* AsCd₄NaP₂ [R-3m, No. 166]: ML-r²SCAN+rVV10 electron effective mass 0.09 m_e
* C₁₇H₁₈N₂O₃ [P-1, No. 2]: ML-r²SCAN+rVV10 electron effective mass 7 m_e
* CeCl₁₈Hf₂Rh₄Se₈ [P-1, No. 2]: ML-r²SCAN+rVV10 electron effective mass 22 m_e
* Li5PbGa3F18 [P321]: ML-r²SCAN+rVV10 electron effective mass 1.2 m_e
* RbS₄Tl₂V [I-42m, No. 121]: ML-r²SCAN+rVV10 electron effective mass 2.2 m_e
* CaCuZn2F8 [Pm-3m]: ML-DFT-r2SCAN electron effective mass 12 m_e
* F₆K₂Y [C2/m, No. 12]: ML-DFT-r2SCAN electron effective mass 15 m_e
* EuO₆Sr₂Yb [P2₁/c, No. 14]: ML-r²SCAN+U electron effective mass 31 m_e
* C3H5KO4 [P21/c]: ML-r²SCAN+rVV10 electron effective mass 5 m_e
* Ba2La3FeMo4N6O9 [Cm]: ML-r²SCAN+U electron effective mass 2.2 m_e
* Cs2SrSnO4 [I-4]: ML-DFT-r2SCAN electron effective mass 0.4 m_e
* Cs2LiLuI6 [P-1]: ML-r²SCAN+rVV10 electron effective mass 1.1 m_e
* O₈TbTe₂V [P-1, No. 2]: ML-DFT-r2SCAN electron effective mass 6 m_e
* O₃SiTa [Cmc2₁, No. 36]: ML-r²SCAN+U electron effective mass 1.3 m_e
* FeLa₂Te₄ [P-1, No. 2]: ML-r²SCAN+rVV10 electron effective mass 3 m_e
* I₃NaSr [P-6, No. 174]: ML-r²SCAN+rVV10 electron effective mass 0.6 m_e
* O₉Pr₂Ti₃ [P-3c1, No. 165]: ML-DFT-r2SCAN electron effective mass 1.5 m_e
* AlK₃O₃ [C2/m, No. 12]: ML-DFT-r2SCAN electron effective mass 0.5 m_e
* C₈H₁₄F₂O₅ [P-1, No. 2]: ML-r²SCAN+rVV10 electron effective mass 5 m_e
* C₁₅H₁₁Cl₂NOS [P-1, No. 2]: ML-r²SCAN+rVV10 electron effective mass 7 m_e
* C₆H₁₈ClN₃O₇S [P31c, No. 159]: ML-r²SCAN+rVV10 electron effective mass 2.1 m_e
* CuLa₂S₅Sb [Cmc2₁, No. 36]: ML-DFT-r2SCAN electron effective mass 0.6 m_e
* CrO₃ [P-1, No. 2]: ML-DFT-r2SCAN electron effective mass 6 m_e
* AgO₃Te [C2/m, No. 12]: ML-DFT-r2SCAN electron effective mass 0.9 m_e
* AcCoN3 [C2/m]: ML-DFT-r2SCAN electron effective mass 2.7 m_e
* MgSiTe₄Tl₂ [I-42m, No. 121]: ML-DFT-r2SCAN electron effective mass 0.4 m_e
* Mg₁₆N₂₁P₃Ta₈ [Pnnm, No. 58]: ML-DFT-r2SCAN electron effective mass 0.6 m_e
* MgRb₂SiTe₄ [I-42m, No. 121]: ML-DFT-r2SCAN electron effective mass 0.4 m_e
* Ra2PaAmO6 [Amm2]: ML-DFT-r2SCAN electron effective mass 12 m_e
* Br₆ORa₄ [P6₃mc, No. 186]: ML-r²SCAN+rVV10 electron effective mass 0.4 m_e
* Br₃FrGe₂I₂ [P2₁/m, No. 11]: ML-r²SCAN+rVV10 electron effective mass 0.4 m_e
* CuPtS₇Tb₃ [P6₃, No. 173]: ML-DFT-r2SCAN electron effective mass 1.1 m_e